formula, theory, remark, result
a-Ca2La2O5/1L MoS2 gate stack, ML-r²SCAN with hybrid band edges, a learned potential made the glass; this method failed a lab check, CBO (Ca2La2O5 minus MoS2) 3.49 eV
a-Zr0.7Si0.3O2/GaP gate stack, ML-r²SCAN with hybrid band edges, a learned potential made the glass; this method failed a lab check, CBO (Zr0.7Si0.3O2 minus GaP) 1.45 eV
a-Al0.5Ge0.5O1.5N0.17/4H-SiC gate stack, ML-r²SCAN with hybrid band edges, a learned potential made the glass; this method failed a lab check, CBO (Al0.5Ge0.5O1.5N0.17 minus 4H-SiC) 0.16 eV
a-Sm2O3/Ge gate stack, ML-r²SCAN with hybrid band edges, a learned potential made the glass; this method failed a lab check; 4f levels left out, CBO (Sm2O3 minus Ge) 2.30 eV
a-B0.8Hf0.2O1.6/GaN gate stack, ML-r²SCAN with hybrid band edges, a learned potential made the glass; this method failed a lab check, CBO (B0.8Hf0.2O1.6 minus GaN) 3.85 eV
a-Si0.6Zr0.4O1.71N0.19/SiGe3 gate stack, ML-r²SCAN with hybrid band edges, a learned potential made the glass; this method failed a lab check, CBO (Si0.6Zr0.4O1.71N0.19 minus SiGe3) 2.58 eV
a-Sc0.7Ga0.3O0.91N0.39/GaN gate stack, ML-r²SCAN with hybrid band edges, a learned potential made the glass; this method failed a lab check, CBO (Sc0.7Ga0.3O0.91N0.39 minus GaN) 1.07 eV
a-Pr0.6Al0.4O1.5/4H-SiC gate stack, ML-r²SCAN with hybrid band edges, a learned potential made the glass; this method failed a lab check; 4f levels left out, CBO (Pr0.6Al0.4O1.5 minus 4H-SiC) 0.58 eV
a-Ti0.7Ac0.3O1.85/GaN gate stack, ML-r²SCAN with hybrid band edges, a learned potential made the glass; this method failed a lab check, CBO (Ti0.7Ac0.3O1.85 minus GaN) 1.03 eV
a-Ta0.9Zr0.1O2.45/Ge gate stack, ML-r²SCAN with hybrid band edges, a learned potential made the glass; this method failed a lab check, CBO (Ta0.9Zr0.1O2.45 minus Ge) 1.64 eV
a-Al2Hf2O7/1L WSe2 gate stack, ML-r²SCAN with hybrid band edges, a learned potential made the glass; this method failed a lab check, CBO (Al2Hf2O7 minus WSe2) 1.57 eV
a-Ga0.8Si0.2O1.16N0.29/4H-SiC gate stack, ML-r²SCAN with hybrid band edges, a learned potential made the glass; this method failed a lab check, CBO (Ga0.8Si0.2O1.16N0.29 minus 4H-SiC) -0.58 eV
a-Si0.8Tm0.2O1.9/InAlAs2 gate stack, ML-r²SCAN with hybrid band edges, a learned potential made the glass; this method failed a lab check; 4f levels left out, CBO (Si0.8Tm0.2O1.9 minus InAlAs2) 2.94 eV
a-Ge0.7Ti0.3O1.71N0.19/InP gate stack, ML-r²SCAN with hybrid band edges, a learned potential made the glass; this method failed a lab check, CBO (Ge0.7Ti0.3O1.71N0.19 minus InP) 1.82 eV
a-Ti0.7Sm0.3O1.85/GaN gate stack, ML-r²SCAN with hybrid band edges, a learned potential made the glass; this method failed a lab check; 4f levels left out, CBO (Ti0.7Sm0.3O1.85 minus GaN) 0.86 eV
a-Ge0.7Al0.3O1.85/SiGe gate stack, "ML-r²SCAN with hybrid band edges, after melting in r²SCAN", this method failed a lab check, CBO (Ge0.7Al0.3O1.85 minus SiGe) 1.05 eV
amorphous Zr0.9Al0.1O1.19N0.51 on GaAs, ML-r²SCAN with hybrid band edges, a learned potential made the glass; this method failed a lab check, CBO (Zr0.9Al0.1O1.19N0.51 minus GaAs) 0.96 eV
amorphous Nb0.6Sc0.4O1.8N0.2 on AlGaAs2, ML-r²SCAN with hybrid band edges, a learned potential made the glass; this method failed a lab check, CBO (Nb0.6Sc0.4O1.8N0.2 minus AlGaAs2) 0.00 eV
a-Zr0.7La0.3O1.13N0.48/4H-SiC gate stack, ML-r²SCAN with hybrid band edges, a learned potential made the glass; this method failed a lab check, CBO (Zr0.7La0.3O1.13N0.48 minus 4H-SiC) -0.16 eV
amorphous Pt0.9Si0.1O2 on Ge7Sn, ML-r²SCAN with hybrid band edges, a learned potential made the glass; this method failed a lab check, CBO (Pt0.9Si0.1O2 minus Ge7Sn) 1.72 eV
a-InPO4/1L MoTe2 gate stack, ML-r²SCAN with hybrid band edges, a learned potential made the glass; this method failed a lab check, CBO (InPO4 minus MoTe2) 0.14 eV
a-Ga0.9Si0.1O1.33N0.15/GaN gate stack, ML-r²SCAN with hybrid band edges, a learned potential made the glass; this method failed a lab check, CBO (Ga0.9Si0.1O1.33N0.15 minus GaN) 0.62 eV
a-Ta0.7La0.3O1.6N0.4/GaN gate stack, ML-r²SCAN with hybrid band edges, a learned potential made the glass; this method failed a lab check, CBO (Ta0.7La0.3O1.6N0.4 minus GaN) 1.07 eV
amorphous Hf0.8Ta0.2O2.1 on InP, ML-r²SCAN with hybrid band edges, a learned potential made the glass; this method failed a lab check, CBO (Hf0.8Ta0.2O2.1 minus InP) 2.43 eV
amorphous Si0.6Tm0.4O1.8 on monolayer MoTe2, ML-r²SCAN with hybrid band edges, a learned potential made the glass; this method failed a lab check; 4f levels left out, CBO (Si0.6Tm0.4O1.8 minus MoTe2) 2.15 eV
amorphous Hf0.9Lu0.1O1.95 on monolayer WS2, ML-r²SCAN with hybrid band edges, a learned potential made the glass; this method failed a lab check, CBO (Hf0.9Lu0.1O1.95 minus WS2) 2.02 eV
a-In0.8Er0.2O1.5/1L MoS2 gate stack, ML-r²SCAN with hybrid band edges, a learned potential made the glass; this method failed a lab check; 4f levels left out, CBO (In0.8Er0.2O1.5 minus MoS2) -0.14 eV
a-Ca0.6Ti0.4O1.4/GaN gate stack, ML-r²SCAN with hybrid band edges, a learned potential made the glass; this method failed a lab check, CBO (Ca0.6Ti0.4O1.4 minus GaN) 1.55 eV
a-Sr0.6Hf0.4O1.4/InAs gate stack, ML-r²SCAN with hybrid band edges, a learned potential made the glass; this method failed a lab check, CBO (Sr0.6Hf0.4O1.4 minus InAs) 3.15 eV
a-Si0.6Hf0.4S2/SiGe gate stack, ML-r²SCAN with hybrid band edges, a learned potential made the glass; this method failed a lab check, CBO (Si0.6Hf0.4S2 minus SiGe) 1.58 eV
a-Al0.8Si0.2O1.6/1L WS2 gate stack, ML-r²SCAN with hybrid band edges, a learned potential made the glass; this method failed a lab check, CBO (Al0.8Si0.2O1.6 minus WS2) 1.89 eV
a-Sn0.7B0.3O1.85/4H-SiC gate stack, ML-r²SCAN with hybrid band edges, a learned potential made the glass; this method failed a lab check, CBO (Sn0.7B0.3O1.85 minus 4H-SiC) -1.45 eV